ordered Mg0.2Cd0.8S in R3m, No. 160, Cd–Mg antisite pair, charge: 0 by ML-r2SCAN+rVV10 => total energy change on exchanging the positions of two nearby atoms -0.14 eV